Approximate values from a learned model for materials that may not exist:

RhY₂O₁₀ in Pbam by ML-DFT (r2SCAN) => ε″ (interband, 1 eV) 3.49
Li₂Ba₂SeSF₂ in P4mm by ML-DFT (r2SCAN) => effective LO phonon energy ħω_LO 35.4 meV
YCaSiO₃N in Pnma by ML-r2SCAN+SOC => SOC-induced valence-band spin splitting 0.00 meV
Y₂SiO₇C in P-1 by ML-DFT (r2SCAN) => Froehlich coupling parameter of the electron polaron 5.1
Zn₂Pd₂Ba in Cmcm by ML-DFT (r2SCAN) => elastic tensor component C33 84 GPa
Co₂Li₇BaO₈ in Pc by ML-DFT (r2SCAN) => vibrational Helmholtz free energy at 100 K 68.1 meV/atom
Li₄O₃H₃F in P2₁/m by ML-DFT (r2SCAN) => elastic tensor component C11 58 GPa
CdKF₃ in Pnma by ML-PBEsol+U => maximum IR mode intensity 173 km/mol
GaTlF₄ in C2/c, (010) facet, from the bulk band edges by ML-DFT (r2SCAN) => electron affinity χ 2.20 eV
W₃Cu₆Ga₂₁Zn₈ in P-3m1 by ML-DFT (r2SCAN) => energy of cohesion 3.12 eV atom⁻¹
In₃Sc₃NaB₂N₇ in P31m by ML-DFT (r2SCAN) => magnetization M 0.000 μ_B/atom
TiLi₂Si₂O₇ in P-1, Ti(Si) defect, Δμ at the growth limit of lowest defect ΔHf by ML-r2SCAN with HSE06 band edges (remark: further charges may be stable) => formation energy (charge +1, Fermi level at VBM) -0.25 eV
FeAg₅O₄ in Pm by ML-DFT (r2SCAN) => n-type DOS effective mass 0.59 m_e
Hf4GeAsN2 in P-6m2 by ML-DFT (r2SCAN) => ρ × λ (worst axis) 33.5 ×10⁻¹⁶ Ω m²
SnB₂S₄ in Cccm by ML-DFT (r2SCAN) => spin-orbit-corrected formation energy per atom -0.47 eV atom⁻¹
film of L12 VIr₃(111) on monoclinic MgWO₄(010) by ML-r2SCAN+rVV10 => shortest distance across the interface 1.99 Å